{"formula": "cesium azide (112)/zinc oxide (10-10) stack", "xc": "ML-r2SCAN+rVV10 with HSE06 band edges", "VBM of CsN3 relative to ZnO [eV]": -0.36}
{"formula": "barium orthostannate (001)/lanthanum oxytelluride (103) stack", "xc": "ML-r2SCAN+rVV10 with HSE06 band edges", "VBM of Ba2SnO4 relative to La2O2Te [eV]": -2.34}
{"formula": "P-3m1 MgI2(0001) on R-3m Sr3P2O8(01-12)", "xc": "ML-r2SCAN+rVV10 with HSE06 band edges", "VBM of MgI2 relative to Sr3P2O8 [eV]": 0.55}
{"formula": "lanthanum lutetium oxide (100)/indium vanadate (112) stack", "xc": "ML-r2SCAN+rVV10 with HSE06 band edges", "VBM of LaLuO3 relative to InVO4 [eV]": 1.04}
{"formula": "P-3m1 SrZn2As2(10-11) on R-3c Al2O3(0001)", "xc": "ML-r2SCAN+rVV10 with HSE06 band edges", "VBM of SrZn2As2 relative to Al2O3 [eV]": 4.09}
{"formula": "P4/nmm Bi2OS2(001) on I41/amd BaCu2O2(100)", "xc": "ML-r2SCAN+rVV10 with HSE06 band edges", "VBM of Bi2OS2 relative to BaCu2O2 [eV]": -0.23}
{"formula": "copper antimony disulfide (100)/silicon diselenide (110) stack", "xc": "ML-r2SCAN+rVV10 with HSE06 band edges", "VBM of CuSbS2 relative to SiSe2 [eV]": 1.37}
{"formula": "YNiSb(110)/cubic gallium nitride (110) stack, coincidence cell 2", "xc": "ML-r2SCAN+rVV10 with HSE06 band edges", "VBM of YNiSb relative to GaN [eV]": 2.07}
{"formula": "molybdenum trioxide (100)/RbTmO2(10-14) stack", "xc": "ML-r2SCAN+rVV10 with HSE06 band edges", "remark": "4f levels left out", "VBM of MoO3 relative to RbTmO2 [eV]": -2.05}
{"formula": "orthorhombic strontium zirconate (010)/SiGe(110) stack", "xc": "ML-r2SCAN+rVV10 with HSE06 band edges", "VBM of SrZrO3 relative to SiGe [eV]": -3.63}
{"formula": "potassium aurate (011)/copper gallium sulfide (110) stack", "xc": "ML-r2SCAN+rVV10 with HSE06 band edges", "VBM of KAuO2 relative to CuGaS2 [eV]": -1.30}
{"formula": "cubic zirconia(110)/chromium nitride (100) stack", "xc": "ML-r2SCAN+rVV10 with HSE06 band edges", "VBM of ZrO2 relative to CrN [eV]": -2.60}
{"formula": "sodium iodide (110)/HgCdO2(11-1) stack", "xc": "ML-r2SCAN+rVV10 with HSE06 band edges", "VBM of NaI relative to HgCdO2 [eV]": 0.10}
{"formula": "lead iodide (0001) [4H polytype]/magnesium telluride (10-10) stack", "xc": "ML-r2SCAN+rVV10 with HSE06 band edges", "VBM of PbI2 relative to MgTe [eV]": -0.83}
{"formula": "R-3m RbTbSe2(10-11) on Fm-3m BaS(100)", "xc": "ML-r2SCAN+rVV10 with HSE06 band edges", "remark": "4f levels left out", "VBM of RbTbSe2 relative to BaS [eV]": 0.07}
{"formula": "GST(0001)/vanadium pentoxide (001) stack", "xc": "ML-r2SCAN+rVV10 with HSE06 band edges", "VBM of Ge2Sb2Te5 relative to V2O5 [eV]": 2.47}